Estimated by a model fitted to DFT

| Compound | Theory | Remark | Work of separation [J/m²] |
|---|---|---|---|
| P4/mmm TiAl(001) on P4mm PbTiO3(100) | ML-r2SCAN+rVV10 | this method failed a lab check: work of separation | 3.8 |
| P21/m TaSe3(10-1) on P-3m1 Ge2As2Te5(0001) | ML-r2SCAN+rVV10 | this method failed a lab check: work of separation | 0.2 |
| P63/mmc Mg(10-10) on Pmn21 Cu3PSe4(110) | ML-r2SCAN+rVV10 | this method failed a lab check: work of separation | 1.1 |
| α-Al(111) grown on hexagonal YCu5(11-21) | ML-r2SCAN+rVV10 | - | 2.9 |
| NiAl(110)/NbSi2(11−21) stack | ML-r2SCAN+rVV10 | this method has passed no lab check, and failed one on pairs that react | 3.1 |
| antiperovskite Ti3InN(100) grown on orthorhombic PtGeSe(100) | ML-r2SCAN+rVV10 | this method failed a lab check: work of separation | 2.6 |
| cubic NiMnSb(111) grown on orthorhombic PbO(100) | ML-r2SCAN+rVV10 | this method failed a lab check: work of separation | 1 |
| CsCl-type NdCd(100) grown on wolframite-type NiWO4(120) | ML-r2SCAN+rVV10 | this method failed a lab check: work of separation | 3.3 |
| orthorhombic YGe3(010) grown on orthorhombic SrHfO3(101) | ML-r2SCAN+rVV10 | this method failed a lab check: work of separation | 2.4 |
| Os(0001)/GaPO4(01−12) stack | ML-r2SCAN+rVV10 | this method failed a lab check: a work of adhesion's change between two substrates | 1.3 |
| P4132 Nb3Al2C(100) on Pbcn W2C(111) | ML-r2SCAN+rVV10 | - | 5.2 |
| rutile RuO2(110) grown on orthorhombic ZrPtGe(101) | ML-r2SCAN+rVV10 | - | 3.5 |